Cu$_{30}$Si$_{10}$Ti$_3$Y$_2$ (R$\bar{3}$m) by ML-r²SCAN => maximum plasma frequency 2.91 eV
GaInZn$_{11}$ (C2/m) by ML-r²SCAN => maximum plasma frequency 7.38 eV